Machine-learning estimates, not calculations

When tetragonal ZrS (001) on an orthorhombic TiSi (210) substrate is calculated with estimated r2SCAN+rVV10, the ideal work of separation (W_sep) is 1.18 J/m².
We ran estimated r2SCAN+rVV10 on P-3m1 Sb2Te(0001) on Pna21 CdP2(100) (remark: this method failed a lab check: work of separation) and found that its ideal work of separation (W_sep) is 0.46 J/m².